Estimates, from a fitted model

For each compound: ML-estimated polycrystalline Young's modulus [GPa]; ML-estimated formation energy [eV atom⁻¹]; ML-estimated thermal conductivity [W/(cm K)]; ML-estimated Debye temperature θ_D [K]
La2.66Eu0.19O4: 120, -3.7, 0.0285, 350
V1.44Fe0.56: 250, -0.13, 0.261, 520
Ta2Cr2In2Se11: 54, -0.73, 0.0146, 190
Fe0.98Al0.02: 210, 0.00, 0.63, 470
Li0.4Ag0.6InSe2: 39, -0.67, 0.0101, 190
Ti0.66V0.34C: 480, -0.8, 0.268, 900
Ti2Co8C9Al: 270, -0.13, 0.131, 620
Nb9Co4: 180, -0.12, 0.144, 350
La0.7Ho2.3NbO7: 190, -3.6, 0.0089, 430
Yb0.667Y0.667Er0.667Si1.95Ge0.05O7: 190, -3.5, 0.0397, 500
Al5Cu4Pt0.95Ni0.05: 170, -0.41, 0.475, 400
tetragonal Ba2SnGe2 (space group P4/mbm): 52, -0.64, 0.065, 200
VAl: 180, -0.26, 0.437, 540
Ti3Si0.79Ge0.21C2: 330, -0.9, 0.352, 760
Si29Ir71: 300, -0.48, 0.083, 300
SFe2.9Ga2.1: 150, -0.31, 0.0391, 360
cubic CaZn3Ti4O12 (space group Im-3): 250, -2.9, 0.0258, 620
Ti0.97In0.03: 120, -0.04, 0.160, 400
TmMg3N3 (space group P63/mmc): 220, -1.2, 0.052, 580
TiFeNi: 180, -0.34, 0.125, 400
LaGa0.05Ir4.95: 240, -0.28, 0.179, 260
Mg2.99Ho0.01Sb2: 40, -0.49, 0.0162, 230
VC0.748N0.132: 420, -0.64, 0.243, 810
Ir0.8Rh0.2: 504, 0.00, 1.27, 420